tetragonal NiScBN (#129) / ML-r²SCAN, quasi-harmonic to first order / r2SCAN-calculated average linear thermal expansivity at room temperature: 8.3 ppm/K
Ag2GaAlS4 (I-4), Mg on Ga's site / ML-r²SCAN with HSE06 band edges (remark: further charges may be stable) / charge-state transition level (0/1-) referenced to the VBM: 0.31 eV
1L PbI2 in contact with Zn(0001) / ML-r²SCAN+rVV10 / work per unit area to rigidly separate the interface: 0.26 J/m2
In2AsP–amorphous TiO2 interface / ML-r²SCAN with hybrid band edges (remark: a learned potential made the glass; this method failed a lab check) / CBO (insulator relative to the semiconductor): 1.53 eV
monoclinic Ga2MnCl8 (#7) / ML-r²SCAN+U / formation energy from the elements: -1.41 eV per atom
Nb6C5 on Si(001) / ML-r²SCAN / interface energy: 1.31 J/m2
rhombohedral W2Ag3Na3O6F6 (#148), Nb at the W position / ML-HSE06 (remark: further charges may be stable) / charge-state transition level (0/1-) referenced to the VBM: 0.90 eV
amorphous Ta77Co14B9 / ML-r²SCAN (remark: a learned potential made the glass) / ρ: 15.28 g/cm^3
P-6m2 WN(0001) on Fd-3m Ge(111) / ML-r²SCAN+rVV10 (remark: this method failed a lab check) / work of interfacial separation: 3.71 J/m2
cubic CaCs7Si8 (#205) / ML-r²SCAN / conduction-band effective mass: 1.88 m_e
Ba4Nb2TeO12 (R3m), Ga on Nb's site / ML-DD-RSH-CAM (remark: further charges may be stable) / charge-state transition level (0/1-) referenced to the VBM: 1.55 eV
LiVF3 (P6322), at 300 K / ML-r²SCAN / lattice thermal conductivity κl in the absence of isotopic disorder: 6.1 W m⁻¹ K⁻¹
orthorhombic PtZr3C (#74) / ML-r²SCAN (remark: without LO-TO splitting) / highest optical phonon frequency at Γ: 582 cm^-1
Sc5Si3/CdSe(0001) interface / ML-r²SCAN / interface energy: -1.22 J/m2
Ca-doped Ru at 750 K / ML-r²SCAN / free energy of solute segregation to grain boundaries: -1.13 eV
GaAs1−xSbx (x = 0.5625)/In0.8125Ga0.1875As0.375P0.625 heterojunction, pseudomorphic on InP(001) / ML-HSE06 + SOC (remark: this method failed a lab check) / valence band step from the second layer to the first layer: 0.67 eV
cubic Bi2Ag7Cl6 (331) (#225) / ML-r²SCAN / E_surf: 0.17 J/m2
hexagonal GaGeAsTe (#187) / ML-r²SCAN / electronic contribution to the dielectric constant from r2SCAN: 10.8
MnGaAl3 (Imma), (110) surface / ML-r²SCAN / electron work function: 4.22 eV
Al2CTe (I-42d) / ML-r²SCAN / ion-clamped dielectric constant: 8.5
monoclinic SnGaLa (#9) / ML-PBEsol + SOC / ρ(300 K): 65 μΩ cm
orthorhombic Cu2SrGeS4 (#31) / ML-r²SCAN (remark: without LO-TO splitting) / highest optical phonon frequency at Γ: 397 cm^-1
amorphous Zr51Ni49 oxide / ML-r²SCAN with HSE06's shift (remark: a learned potential made the glass; this method failed a lab check) / predicted Tauc gap: 4.58 eV
triclinic W12AlLu6YO48 (#1) / ML-r²SCAN / formation energy from the elements: -2.80 eV per atom
film of Pb(111) on monoclinic tungsten trioxide-structured WO3(001) / ML-r²SCAN+rVV10 with HSE06 band edges / electron barrier height: 0.28 eV
1L GeS in contact with VN(100) / ML-r²SCAN+rVV10 with HSE06 band edges (remark: this method failed a lab check) / electron barrier height: 0.52 eV
monoclinic InMnLaS3 (#11), temp. 300 K / ML-r²SCAN+rVV10 / lattice thermal conductivity κl in the absence of isotopic disorder: 0.88 W m⁻¹ K⁻¹
cubic Bi12GeO20 (#197), Rh at the Bi position, at the allowed chemical potentials that minimize its formation energy / ML-r²SCAN with HSE06 band edges (remark: further charges may be stable) / formation energy with the Fermi level at midgap: 1.71 eV
CSbHf2N4 (Pc) / ML-r²SCAN / compression modulus: 108 GPa
Au(111) on LiGaO2(010) (β-NaFeO2 structure) / ML-r²SCAN+rVV10 (remark: this method failed a lab check) / work of separation (WoS): 0.92 J/m2
tetragonal WTiY6O14 (#128) / ML-r²SCAN / conduction-band effective mass: 3.3 m_e
Li6YAs3 (R3m) / ML-r²SCAN / formation energy from the elements: -0.98 eV per atom